Output of a DFT surrogate

[ML-HSE06 hybrid DFT] Br2 Mn1 O6(113) slab (P2_1/m, monoclinic), from the bulk band edges: ionization energy = 8.30 eV
[ML-HSE06 hybrid DFT] Ga2 Ge2 O7(010) slab (P2_1/c, monoclinic), from the bulk band edges: ionization energy = 9.17 eV
[ML-HSE06 hybrid DFT] Sr3Sn2O7 (Cmc21), (100) surface, from the bulk band edges: ionization energy = 5.35 eV
[ML-HSE06 hybrid DFT] Ge1 H2 Mn1 O3(210) slab (Pna2_1, orthorhombic), from the bulk band edges: ionization energy = 6.44 eV
[ML-r2SCAN meta-GGA] Ba3 Hf2 O7(001) slab (I4/mmm, tetragonal), from the bulk band edges: ionization energy = 3.97 eV
[ML-HSE06 hybrid DFT] Ca1 Co2 La2 O12 Sr5(103) slab (C2/m, monoclinic), from the bulk band edges: ionization energy = 4.63 eV
[ML-HSE06 hybrid DFT] Cu1 O3 W1(10-1) slab (C2/m, monoclinic), from the bulk band edges: ionization energy = 5.99 eV
[ML-r2SCAN meta-GGA] Ag1 Na1 O5 Ti1 Zn2(01-12) slab (R3, rhombohedral), from the bulk band edges: ionization energy = 5.22 eV